Pd2Si on Ga2AsP(001) by ML-r2SCAN => specific interfacial energy 1.06 J m-2
RhSb on β-Ga2O3(-201) by ML-r2SCAN => specific interfacial energy 1.51 J m-2
MoRh3 on F-terminated diamond(001) by ML-r2SCAN => specific interfacial energy -1.54 J m-2
Ta3Sn on a GaP (001) substrate by ML-r2SCAN => specific interfacial energy 0.55 J m-2
PdCu3 on an AlGaN2 (10-10) substrate by ML-r2SCAN => specific interfacial energy 1.96 J m-2
LaSi2 on a GaN (0001) substrate by ML-r2SCAN => specific interfacial energy 0.67 J m-2
ScGa2 on an α-Ga2O3 (0001) substrate by ML-r2SCAN => specific interfacial energy -1.66 J m-2
HfPt3 on a 3C-SiC (110) substrate by ML-r2SCAN => specific interfacial energy 1.90 J m-2
RhAs on F-terminated diamond(110) by ML-r2SCAN => specific interfacial energy -3.77 J m-2
NbPt2 on a β-Ga2O3 (100) substrate by ML-r2SCAN => specific interfacial energy 1.45 J m-2
Pt2Sn3 on a CdS (0001) substrate by ML-r2SCAN => specific interfacial energy 0.70 J m-2
PtCoO2 on an AlGaN2 (10-10) substrate by ML-r2SCAN => specific interfacial energy -0.74 J m-2
VSn2 on an InP (110) substrate by ML-r2SCAN => specific interfacial energy 0.74 J m-2
Au2Bi on a 3C-SiC (001) substrate by ML-r2SCAN => specific interfacial energy 1.04 J m-2
YSi on an AlN (0001) substrate by ML-r2SCAN => specific interfacial energy 1.81 J m-2
MoAl5 on an AlSb (001) substrate by ML-r2SCAN => specific interfacial energy 1.28 J m-2
NbRh on a GaN (10-10) substrate by ML-r2SCAN => specific interfacial energy 1.06 J m-2
Cr on Ga2AsP(001) by ML-r2SCAN => specific interfacial energy 1.52 J m-2
MoB on an O-terminated diamond (001) substrate by ML-r2SCAN => specific interfacial energy -0.93 J m-2
TiB2 on 4H-SiC(0001) by ML-r2SCAN => specific interfacial energy 1.49 J m-2
MoB on a diamond (001) substrate by ML-r2SCAN => specific interfacial energy 4.64 J m-2
Ga on ZnO(000-1) by ML-r2SCAN => specific interfacial energy 0.23 J m-2
WIr3 on GaP(001) by ML-r2SCAN => specific interfacial energy 1.28 J m-2
ScAu on an AlGaAs2 (110) substrate by ML-r2SCAN => specific interfacial energy 0.05 J m-2